Surrogate-model predictions

crystal & space group & case & theory & migration barrier [eV] \\
\hline
TaN & P-6m2 & Ga migration by the vacancy mechanism, WC-type, on N's site, paired with a vacancy of N & ML-predicted r²SCAN & 5.12 \\
wurtzite OZn & - & vacancy-mediated boron diffusion on the zinc sublattice, q=-1 & surrogate r²SCAN & 1.85 \\
diamond-cubic Si & - & vacancy-mediated nickel diffusion on the silicon sublattice, q=0 & ML-estimated HSE & 1.26 \\
Y3Al5O12 & Ia-3d & Cr migration by the interstitial mechanism, garnet, charge 0 & surrogate HSE & 0.63 \\
ZnTe & F-43m & Ge migration by the interstitial mechanism, zinc-blende, charge +1 & ML-predicted HSE & 0.68 \\
zinc-blende SZn & - & vacancy-mediated silicon diffusion on the sulfur sublattice, q=0 & ML-HSE & 2.06 \\
YOF & R-3m & vanadium migration by the interstitial mechanism, rhombohedral, charge +1 & ML-predicted r²SCAN & 1.97 \\
zinc-blende GaP & - & vacancy-mediated barium diffusion on the gallium sublattice, q=-4 & surrogate r²SCAN & 2.43 \\
4H-CSi & - & vacancy-mediated arsenic diffusion on the silicon sublattice, q=0 & estimated HSE & 5.11 \\
bixbyite O₃Sc₂ & - & vacancy-mediated iron diffusion on the scandium sublattice, q=-3 & ML-predicted r²SCAN & 2.26 \\
corundum Al₂O₃ & - & vacancy-mediated arsenic diffusion on the oxygen sublattice, q=+1 & ML-HSE & 2.98 \\
zinc-blende CdTe & - & iodine diffusing interstitially, q=-1 & ML-estimated r²SCAN & 0.83 \\
LaAlO3 & R-3c & Ge migration by the interstitial mechanism, rhombohedral, charge 0 & surrogate r²SCAN & 0.98 \\
ZrO2 & P21/c & N migration by the interstitial mechanism, monoclinic, charge +1 & ML-r²SCAN & 2.32 \\
monoclinic HfO₂ & - & vacancy-mediated tellurium diffusion on the oxygen sublattice, q=+2 & estimated HSE & 2.94 \\
wurtzite GaN & - & vacancy-mediated manganese diffusion on the gallium sublattice, q=+1 & ML-r²SCAN & 2.77 \\
rutile O₂Ti & - & gold diffusing interstitially, q=-1 & ML-HSE & 0.97 \\
C54 Si₂Ti & - & vacancy-mediated lanthanum diffusion on the silicon sublattice & ML-r²SCAN & 2.08 \\
zinc-blende AsGa & - & palladium diffusing interstitially, q=+1 & ML-estimated HSE & 0.27 \\
rock-salt CTa & - & vacancy-mediated germanium diffusion on the tantalum sublattice & ML-r²SCAN & 4.45 \\
tetragonal OSn & - & antimony diffusing interstitially, q=+1 & surrogate r²SCAN & 0.76 \\
bcc Nb & - & nitrogen diffusing interstitially & estimated r²SCAN & 1.27 \\
fcc Au & - & vacancy-mediated hydrogen diffusion on the gold sublattice & surrogate r²SCAN & 0.3 \\
Si3N4 & P63/m & Zr migration by the interstitial mechanism, β-phase, charge +4 & ML-predicted HSE & 0.81 \\